Estimates for ideal, clean interfaces

Q: What does ML-r2SCAN+rVV10 give for BaBiO$_3$ (111) covered by Co$_2$Si (001) (remark: this method failed a lab check: work of separation)?
A: The W$_{sep}$ is 2.99 J/m2.

Q: What does ML-r2SCAN+rVV10 give for Nd$_2$O$_3$ (01$\bar{1}$1) covered by RbTmO$_2$ (10$\bar{1}$4)?
A: The W$_{sep}$ is 1.3 J/m2.

Task: estimate the ML-r2SCAN+rVV10 result for Y$_2$BiO$_2$ (101) covered by TmMg (100).
Answer: W$_{sep}$ 2.29 J/m2

Q: What does ML-r2SCAN+rVV10 give for P-3m1 Nd2O3(01-11) on P42/nmc ZrO2(100)?
A: The W$_{sep}$ is 1.74 J/m2.

Task: estimate the ML-r2SCAN+rVV10 result for RuAl (111) covered by PdCoO$_2$ (0001).
Answer: W$_{sep}$ 4.97 J/m2

Q: What does ML-r2SCAN+rVV10 give for NbAs (001) covered by Li (111)?
A: The W$_{sep}$ is 2.43 J/m2.

Q: What does ML-r2SCAN+rVV10 give for Pm-3m LiTl(100) on Pm-3n Mo3Si(111)?
A: The W$_{sep}$ is 2.34 J/m2.

Q: What does ML-r2SCAN+rVV10 give for Au (001) in contact with RuB$_2$ (210) (remark: this method has passed no lab check, and failed one on pairs that react)?
A: The W$_{sep}$ is 2.74 J/m2.

Q: What does ML-r2SCAN+rVV10 give for I4/mmm Pt2Si(112) on Cmc21 SrBi2Ta2O9(100) (remark: this method failed a lab check: work of separation)?
A: The W$_{sep}$ is 1.37 J/m2.

Q: What does ML-r2SCAN+rVV10 give for K$_2$PdCl$_6$ (110) covered by PtSb (10$\bar{1}$1) (remark: this method failed a lab check: work of separation)?
A: The W$_{sep}$ is 0.93 J/m2.

Q: What does ML-r2SCAN+rVV10 give for ZrTe$_3$ (001) covered by V$_2$C (110)?
A: The W$_{sep}$ is 2.68 J/m2.

Q: What does ML-r2SCAN+rVV10 give for I4/mmm Mn2Au(001) on P4/mcc NbTe4(111)?
A: The W$_{sep}$ is 2.03 J/m2.